However they are worded, all statements below give machine-learned estimates of the named method's results, not calculations or measurements. Some random noise has been added.

The ML-r2SCAN+rVV10 data give the relaxed work of adhesion for the Ni(111)/SnO2(110) (rutile structure) interface with an amount of O equivalent to 1/2 ML (remark: this method failed a lab check: a work of adhesion's change between two substrates) as about 0.79 J/m2.
What does ML-r2SCAN+rVV10 give for the relaxed film-substrate work of separation of the Ru(0001)/MoO3(100) (molybdite structure) junction incorporating a sheet density of 5.2e14 C atoms per cm² (remark: this method failed a lab check: a work of adhesion's change between two substrates)? 0.9 J/m2.
In the ML-r2SCAN+rVV10 description of the interface between Ga(010) and fluorite-type ThO2(110) containing Mn at a coverage of 1/2 ML (remark: this method failed a lab check: a work of adhesion's change between two substrates), the relaxed work of separation (impurity left on the energetically preferred surface) is about 0.88 J/m².
For Ni(111)/Al2O3(11-20) (corundum structure) with 11.2 C atoms per square nanometre between film and substrate (remark: this method failed a lab check: a work of adhesion's change between two substrates), the relaxed work of separation at the ML-r2SCAN+rVV10 level of theory is about 0.43 J/m2.
When Mg(0001) on rock salt-type ZrC(001) with S impurities at 1.2e15 cm⁻² where the two meet (remark: not checked against measurements) is treated with ML-r2SCAN, the relaxed separation energy per unit area is 0.5 J/m².
System: the Ag(001)/rock salt-type SrO(001) junction incorporating Cl at a coverage of 0.62 ML (remark: this method failed a lab check: a work of adhesion's change between two substrates); functional: ML-r2SCAN+rVV10; relaxed work of separation (impurity left on the energetically preferred surface): 0.75 J/m2.
The ML-r2SCAN+rVV10 functional places the work of separation for La(001) in contact with wurtzite-type GaN(11-20) across an interface containing a sheet density of 7.9e14 B atoms per cm² (remark: this method failed its lab check) at 2.5 J/m2.
ML-r2SCAN relaxed separation work (lower of the values for leaving the impurity on the film or on the substrate) for Cr(110) on LiTaO3(10-10) (lithium niobate structure) with 3.6 atoms/nm² of C where the two meet (remark: not checked against measurements): 1.3 J/m².
